Surrogate-model predictions

Pnma P2O5(100) on Fm-3m ZrO2(110) by estimated r2SCAN+rVV10 → work of separation 0.59 J/m²
Pm-3m ScAl3(100) on Pm-3m VIr3(110) by estimated r2SCAN+rVV10 → work of separation 5.32 J/m²